Machine-learning estimates, not calculations

We ran surrogate HSE06 on Cu substituting for Hf directly beside Ca at a site normally held by Hf in monoclinic HfO2 (remark: shallow levels aren't counted) and found that its position of the -1/-2 level above the VBM is 1.66 eV.